compound; space group; theory; result
Rh3Ge (111); Pm-3n; ML-DFT-r2SCAN; surface energy 1.84 J/m2
SrBi2Te4; R-3m; ML-DFT-r2SCAN; electronic contribution to the dielectric constant 13.8